Values estimated by a neural network for possibly hypothetical materials (not first-principles results).

compound & space group & system & theory & result \\
\hline
La$_{2}$Pd$_{2}$Ge & No. 15 & - & ML-r2SCAN meta-GGA & magnetic moment 0.000 μ_B/atom \\
YCa2Al10 & Cmcm & - & ML-r2SCAN meta-GGA & C$_{13}$ 45 GPa \\
tetragonal YB$_{4}$ (110)/C49 ZrSi$_{2}$ (010) interface & - & - & ML-r2SCAN+rVV10 & minimum distance across the interface d$_{min}$ 2.06 angstrom \\
Cs3NaLa4Tl2S9 & R-3m & at 300 K & ML-r2SCAN+rVV10 & thermal diffusivity due to phonons 0.82 mm²/s \\
TlUTe4 & P4/nbm & - & ML-r2SCAN+rVV10 shifted to the HSE06 gap & optical birefringence at 589 nm 0.77 \\
Na$_{2}$LiLuCl$_{6}$ & No. 225 & - & ML-r2SCAN+rVV10 shifted to the HSE06 gap & predicted absorption onset relative to the band gap 0.197 eV \\
HfBi$_{4}$ & No. 124 & - & ML-r2SCAN+rVV10 & reflectivity at 550 nm 58.5 % \\
K$_{9}$Ba$_{2}$Sm$_{3}$MgSb$_{8}$ & No. 206 & at 300 K & ML-r2SCAN+rVV10 & percentage contribution of four-phonon processes to the scattering of heat-carrying phonons 8.0 \\